Y₃Ba/a-HfO₂ gate stack / ML-r²SCAN (remark: a learned potential made the glass; this method failed a lab check) / metal gate effective work function: 3.23 eV
Zr3GeO8 (space group I-42m), Zr migration by the vacancy mechanism, charge: 4, path: the easiest / ML-HSE06 on a learned potential's paths / migration energy: 2.78 eV